These calculated values have been blurred a little, so none is exact

- monoclinic HfO₂ (space group P2₁/c), complex formed by Hf-site Ca and interstitial Cu: approximate HSE06 complex binding energy for Ca_{Hf}⁻² + Cuᵢ⁻¹ → (Ca_{Hf}-Cuᵢ)⁻³ (positive = bound) 0.22 eV